Estimates, from a fitted model

Columns: ML-estimated characteristic Debye temperature [K]; ML-estimated formation enthalpy [eV/at.]
Co$_{2}$NiGe$_{2}$ = 400, -0.24
ZnAl$_{2}$ = 390, -0.05
Li$_{3}$Ga = 330, -0.21
Ca$_{6}$Mn$_{3}$Zn$_{8}$As$_{6}$O$_{8}$ = 290, -1.63
Mn$_{2.15}$Ir$_{4}$NiB$_{2}$ = 320, -0.36
MnSiAg = 320, -0.08
TaAl = 370, -0.29
PtSeTe = 210, -0.31
SrPdCd = 200, -0.54
Sr$_{6}$Y$_{2}$Zr$_{2}$Fe$_{4}$O$_{19}$ = 470, -3.01
Re$_{3}$Si$_{6.51}$Al$_{0.49}$ = 570, -0.32
K$_{2}$BaP$_{4}$O$_{12}$ = 350, -2.70
RbHf$_{3}$I$_{13}$ = 100, -1.12
tetragonal GdOBiS$_{2}$ (No. 129) = 230, -1.81
LiPt$_{2}$Co = 280, -0.36
Tl$_{0.97}$Cs$_{0.03}$GaTe$_{2}$ = 140, -0.43
YPd2Al = 250, -0.91
AlHg$_{4}$ = 95, -0.05
orthorhombic Lu$_{0.3}$Sc$_{0.7}$MnSi (No. 62) = 430, -0.66
Eu$_{0.06}$Ge$_{0.94}$Se = 220, -0.36
Li$_{3}$Bi$_{4}$Pt$_{3}$ = 170, -0.47
Ir0.84Ru0.06Os0.05Co0.05 = 390, 0.01
Ba$_{3}$Cu$_{2}$Ge$_{2}$Se$_{8}$ = 210, -1.17
RhHg2O4 = 210, -0.67